Estimates, from a fitted model

For each compound: ML-estimated atomic volume [Å³ per atom]; ML-estimated melting temperature [K]
Mg2Al11 (Pm-3) is 17.85 910
Ga2MgSr is 24.6 993
Na8PdBi2O10 is 13.11 1174
PbNdMg2O6 is 12.22 1839
GaInS2Se0.95Te0.05 is 24.8 1201
Mn2PrNbO6 (P21/c) is 12.37 1886
Na2MgSnSe4 is 25.1 1047
NdGaSn2Te5 is 31.1 1067
Li6MgO4 is 8.74 1594
Na2Cu2Nb2O7F2 is 12.29 1352
KTlSe2 is 29.0 869
RbCa2VAs3O13 is 14.58 1238
Ag5Si2S7 (Cc) is 21.0 1047
BaMn4Mg3S12 is 20.5 1231
NaH2RuF6 (Fm-3m) is 11.51 686
Te8HI6Cs2O3Re is 34.7 676